Approximate values from a learned model for real and hypothetical materials (not calculations)

| Formula | Space group | Functional | dip position in the reflection spectrum [nm] |
|---|---|---|---|
| La2Sb4Zn3Ga | P-4m2 | ML-DFT (r2SCAN) | 540 |
| Li8Sc2TlCdIr | P4/mmm | ML-DFT (r2SCAN) | 445 |
| BaLaIr2O6 | P4/mmm | ML-r2SCAN+U | 603 |
| LaAg3Al2 | P4/mmm | ML-DFT (r2SCAN) | 566 |